Properties predicted by machine learning for materials that may not exist (not calculations)

crystal	space group	functional	universal anisotropy index
BaSrCa2F8	I-4	ML-DFT-r2SCAN	0.71
MgHfPtCu	F-43m	ML-DFT-r2SCAN	0.52